* amorphous (SiO₂)₀.₆₄₁(Na₂O)₀.₁₀₅(GeO₂)₀.₁₆₆(CaO)₀.₀₈₈: ML-r2SCAN+rVV10 (remark: a learned potential made the glass) volumetric mass density 2.69 g/cm^3
* glassy Ca₂₁Si₈.₉P₈.₉O₆₁.₂: ML-r2SCAN+rVV10 (remark: a learned potential made the glass) volumetric mass density 2.94 g/cm^3
* glassy Y₃₆Zr₂.₄B₁.₂O₆₀.₅: ML-r2SCAN+rVV10 (remark: a learned potential made the glass) volumetric mass density 5.08 g/cm^3
* glassy Zr₂₁.₇Hf₈.₈Al₃.₄O₆₆.₁: ML-r2SCAN+rVV10 (remark: a learned potential made the glass) volumetric mass density 6.40 g/cm^3
* amorphous Y42B34Zr24 oxide: ML-r2SCAN+rVV10 (remark: a learned potential made the glass) volumetric mass density 4.54 g/cm^3
* amorphous Hf73Mg22Al5 oxide: ML-r2SCAN+rVV10 (remark: a learned potential made the glass) volumetric mass density 8.29 g/cm^3
* glassy Zn₂₀.₅Hf₁₀.₄Ge₉.₂O₅₉.₈: ML-r2SCAN+rVV10 (remark: a learned potential made the glass) volumetric mass density 6.48 g/cm^3
* glassy Si₃₀Al₁₁.₁O₂₃.₆N₃₅.₄: ML-r2SCAN+rVV10 (remark: a learned potential made the glass) volumetric mass density 2.92 g/cm^3